Subject: H2KMnC6N6 ML-estimated maximum zone-centre phonon frequency
Hi, the value is 370 meV.

Subject: Ba3CdNb2S9 ML-estimated maximum zone-centre phonon frequency
Hi, the value is 52 meV.